Surrogate-model predictions

monoclinic ZrO2 in P21/c, B on Zr's site next to interstitial F / estimated HSE06 (remark: shallow levels aren't counted) / E(0/2-) - E_VBM 1.83 eV
sapphire (Al2O3), complex of an Al-site vacancy and a C substitutional on O / ML-HSE06 / pairing energy for C_O[2-] + V_Al[3-] ⇌ (C_O-V_Al)[5-] (> 0 is attractive) -1.54 eV
ordered ferroelectric Hf0.5Zr0.5O2, Lu diffusing interstitially, q = +1 / ML-predicted r²SCAN / migration barrier 1.91 eV
zircon-type ZrSiO4, C diffusing interstitially, q = +2 / ML-predicted HSE06 / migration barrier 1.62 eV